# Values estimated by a neural network for possibly hypothetical materials (not first-principles results)

Sc2Au2SbAs (space group R3m) by ML-r2SCAN -> E_coh (SOC) 4.31 eV atom⁻¹